a (1 0 0)-oriented monoclinic Mg₈NiCo₂ surface [C2/m] was studied in ML-DFT-r2SCAN, where its electron work function equals 3.4 eV. A dilute Mn impurity in cubic Ga [Fd3̄m] was studied in ML-DFT-r2SCAN, where its enthalpy of solution from the pure element equals 0.1 eV. a TaGe₂/c-BN (110) stack was studied in ML-DFT-r2SCAN, where its interfacial energy σ equals 3.8 J m⁻². cubic Sr₄Al₆O₁₂S [I4̄3m] was studied in ML-r²SCAN+rVV10, where its modulus of rigidity (G) equals 32 GPa.